Machine-learning estimates, not calculations

formula	functional	remark	work of separation [J/m²]
Pm-3m CuAu3(111) on P3121 GaPO4(0001)	ML-estimated r2SCAN+rVV10	this method failed a lab check: work of separation	1.26
film of P-6m2 LiPd(0001) on P6322 Ni3N(11-21)	ML-estimated r2SCAN+rVV10	-	3.42
Pm-3m HoHg(100) on C2/m Sb2AsS2(20-1)	ML-estimated r2SCAN+rVV10	this method failed a lab check: work of separation	2.65
Rh(111)/HfSi(210) interface	ML-estimated r2SCAN+rVV10	this method has passed no lab check, and failed one on pairs that react	4.6
film of C2/c LuNbO4(110) on P-3m1 Nd2O2Se(01-11)	ML-estimated r2SCAN+rVV10	-	1.11
film of P63/mmc Mg(10-11) on Fm-3m Co(111)	ML-estimated r2SCAN+rVV10	-	2.66
film of C2/m CoGe(100) on P63/mmc TlInS2(0001)	ML-estimated r2SCAN+rVV10	this method failed a lab check: work of separation	0.78
film of P-3m1 ZrSe2(0001) on I41/amd ScPO4(100)	ML-estimated r2SCAN+rVV10	-	0.21
Fm-3m CoSi2(111) on R-3m CuAlO2(11-20)	ML-estimated r2SCAN+rVV10	this method failed a lab check: work of separation	1.2
film of Pm-3m CoAl(110) on P-3m1 HfTe2(0001)	ML-estimated r2SCAN+rVV10	-	0.82
film of Pa-3 PtP2(110) on P63/mmc MoS2(0001)	ML-estimated r2SCAN+rVV10	-	0.32
film of P43212 Y2Ge2O7(001) on P4/mmm K2PdCl4(001)	ML-estimated r2SCAN+rVV10	-	1.02
P63/mmc Nd(0001) on P21212 Pd7Se4(110)	ML-estimated r2SCAN+rVV10	-	3.12
film of Pm-3m VIr3(110) on Pnnm NiSb2(010)	ML-estimated r2SCAN+rVV10	-	3.35
Zn(0001)/GaN(11−20) interface	ML-estimated r2SCAN+rVV10	this method failed its lab check	1.31
P4/mbm YB4(110) on P42/mnm MoO2(100)	ML-estimated r2SCAN+rVV10	-	2.67
CuAu(101)/Nb2C(01−12) interface	ML-estimated r2SCAN+rVV10	this method has passed no lab check, and failed one on pairs that react	3.07
film of P63/mcm Hf5Si3(0001) on P63mc Ru7B3(0001)	ML-estimated r2SCAN+rVV10	-	5.66
Ir(001)/KMgF3(110) interface	ML-estimated r2SCAN+rVV10	this method failed a lab check: a work of adhesion's change between two substrates	0.71
Rh(001) on KCl(110) (rock salt structure)	ML-estimated r2SCAN+rVV10	this method failed a lab check: a work of adhesion's change between two substrates	0.7
film of P-31c Ti3O(0001) on P63/mmc SrCuAs(0001)	ML-estimated r2SCAN+rVV10	this method failed a lab check: work of separation	1.01
film of R-3m PtTe(0001) on R3m InSe(0001)	ML-estimated r2SCAN+rVV10	this method failed a lab check: work of separation	0.36
Al(111)/rock salt-structured TaN(001) interface	ML-estimated r2SCAN+rVV10	this method has passed no lab check, and failed one on pairs that react	2.08
Pm-3m TbZn(111) on P-3m1 MgI2(0001)	ML-estimated r2SCAN+rVV10	this method failed a lab check: work of separation	0.7
Hf(0001)/MgWO4(−111) interface	ML-estimated r2SCAN+rVV10	this method failed a lab check: a work of adhesion's change between two substrates	2.94
film of I4/mmm TaNi2(112) on Cmmm BiTi8O7(010)	ML-estimated r2SCAN+rVV10	-	2.78
film of I4/mmm BaO2(001) on R-3 La4Ti3O12(10-14)	ML-estimated r2SCAN+rVV10	-	0.75
film of Pm-3m CuAu3(110) on I41/amd YSi2(103)	ML-estimated r2SCAN+rVV10	-	2.33
film of I4/mmm Gd2BiO2(103) on I4/mcm CuAl2(101)	ML-estimated r2SCAN+rVV10	-	1.35
film of Fd-3m ScNi2(110) on P4/mmm TiAl(110)	ML-estimated r2SCAN+rVV10	-	3.9
film of P4/nmm TmOI(001) on P-4m2 Ga2AsP(001) [zincblende (100)]	ML-estimated r2SCAN+rVV10	-	0.38
film of Fm-3m SnF3(100) on F-43m LiAlSi(100)	ML-estimated r2SCAN+rVV10	-	2.23